Learned estimates of DFT results for real and hypothetical materials:

Si₃P (P321) / ML-r²SCAN / ΔE_f: -0.02 eV/atom
Y2Ag7Al3 (P2/m) / ML-r²SCAN / intraband plasma frequency: 4.78 eV
PbHf0.75Ti0.25O3/PbZr0.5Ti0.5O3 on SrTiO3(001) / an ML model of a dielectric-dependent hybrid+SOC (remark: this method failed a lab check) / conduction band step from PbHf₀.₇₅Ti₀.₂₅O₃ to PbZr₀.₅Ti₀.₅O₃: 0.04 eV
LiSr3IrO6 (C2/c) / ML-r²SCAN / ε_∞: 5.20
GaSb–InₓAl₁₋ₓAs (x = 0.5) heterointerface on InP(001) / ML-HSE06+SOC (remark: this method failed a lab check) / conduction band step from GaSb to In₀.₅Al₀.₅As: -0.38 eV
lanthanum molybdenum phosphide LaMoP₂ (Cmcm), (001)-oriented surface / ML-r²SCAN / work function Φ: 3.70 eV
IrGa/GaP (100) contact / ML-r²SCAN / energy per unit interface area: 0.77 J/m^2
Zr3Si on amorphous SiO2 / ML-r²SCAN (remark: a learned potential made the glass) / W_sep (unrelaxed): 2.38 J/m^2
amorphous Al₂O₃-doped SiO₂ (11.1 mol% Al₂O₃) / an ML model of a learned potential / density (d): 2.25 g cm⁻³
nickel rhodium germanide Ni₂RhGe (Pbam) / ML-r²SCAN / B_0: 219 GPa
La5Ge2Sb (I4/mcm), (101) surface / ML-r²SCAN / energy of hydrogen adsorption with the regularized-restored SCAN (r²SCAN) functional: -1.06 eV
Zr₄Ti₂Ni₆As₈Pd₆Pt (Pm) / ML-HSE / predicted bandgap energy: 0.00 eV